{"compound": "Ca3B3TeAsS8", "space_group": "P-1", "method": "ML-DFT-r2SCAN", "shear modulus [GPa]": 13.9}
{"compound": "PbSiC2", "space_group": "Pna21", "method": "ML-r2SCAN+rVV10", "shear modulus [GPa]": 108}
{"compound": "ScW2B2", "space_group": "P4/mbm", "method": "ML-DFT-r2SCAN", "shear modulus [GPa]": 193}
{"compound": "Na3NbF8", "space_group": "C2/c", "method": "ML-DFT-r2SCAN", "shear modulus [GPa]": 20.3}